Machine-learning estimates, not calculations

Crystal & Method & Remark & Work of separation [J/m²] \\
\hline
Fm-3m TiC(100) on Fm-3m ErAs(100) & estimated r²SCAN+rVV10 & - & 1.17 \\
hexagonal Tm (0001) on cubic CsBr (100) & estimated r²SCAN+rVV10 & this method failed a lab check: work of separation & 0.59 \\
cubic SrMg (110) on orthorhombic Sr$_2$SnS$_4$ (010) & estimated r²SCAN+rVV10 & this method failed a lab check: work of separation & 1.7 \\
hexagonal InGaO$_3$ (0001) on InSe (0001) (P6$_3$/mmc) & estimated r²SCAN+rVV10 & - & 0.26 \\